Within ML-r2SCAN meta-GGA, Gd2Si2GeO9 (space group C222) is found to have an effective hole mass of 5.0 m_e.
Within ML-r²SCAN+rVV10, Sr5As2O2 (space group Ima2) is found to have an effective hole mass of 0.84 m_e.
Within ML-r²SCAN+rVV10, Cs9Ag3Sb2I6 (space group R-3m, No. 166) is found to have an effective hole mass of 3.4 m_e.
Within ML-r2SCAN meta-GGA, Na4GeS4 (space group P-1) is found to have an effective hole mass of 2.83 m_e.
Within ML-r²SCAN+rVV10, BaAg2GeTeS3 (space group P1, No. 1) is found to have an effective hole mass of 0.44 m_e.
Within ML-r²SCAN+rVV10, BaDy2Te4 (space group Pnma, No. 62) is found to have an effective hole mass of 0.52 m_e.
Within ML-r2SCAN meta-GGA, K2Li2SiS4 (space group Fddd, No. 70) is found to have an effective hole mass of 1.77 m_e.
ZnP2Cl (space group P21/c) was studied in ML-r²SCAN+rVV10, where its effective hole mass equals 0.87 m_e.
Within ML-r2SCAN meta-GGA, Ti6Sn7O26 (space group C2/c, No. 15) is found to have an effective hole mass of 3.08 m_e.
Within ML-r2SCAN meta-GGA, LiCrSe2 (space group P-3m1, No. 164) is found to have an effective hole mass of 1.20 m_e.
FeSSbO6 (space group P4_2nm, No. 102) was studied in ML-r²SCAN+U, where its effective hole mass equals 4.6 m_e.
Mg2Pt3O8 (space group R-3m, No. 166) was studied in ML-r2SCAN meta-GGA, where its effective hole mass equals 2.75 m_e.
Within ML-r²SCAN+U, ZnMnNd2O6 (space group P2_1, No. 4) is found to have an effective hole mass of 2.76 m_e.
Ba3Lu2O6 (space group P42/ncm) was studied in ML-r2SCAN meta-GGA, where its effective hole mass equals 2.11 m_e.
Within ML-r2SCAN meta-GGA, Pa2Sn4O9 (space group P1) is found to have an effective hole mass of 1.63 m_e.
Within ML-r²SCAN+rVV10, Sn2SeO3 (space group P-1, No. 2) is found to have an effective hole mass of 1.41 m_e.